Estimates for ideal, clean interfaces

{"formula": "interface between Cd(0001) and Y₂SiO₅(001)", "xc": "ML-estimated r²SCAN+rVV10", "remark": "this method failed a lab check: a work of adhesion's change between two substrates", "work of separation [J m⁻²]": 0.6}
{"formula": "Pm-3m Pd₃Sn(100) grown on P4/nmm SmSF(001)", "xc": "ML-estimated r²SCAN+rVV10", "remark": "this method failed a lab check: work of separation", "work of separation [J m⁻²]": 1.8}
{"formula": "Pm-3m ScAl₃(100) grown on Fm-3m Au(111)", "xc": "ML-estimated r²SCAN+rVV10", "work of separation [J m⁻²]": 3}
{"formula": "Pnma HfSi(001) grown on P4/mbm Hf₃Si₂(110)", "xc": "ML-estimated r²SCAN+rVV10", "work of separation [J m⁻²]": 3.5}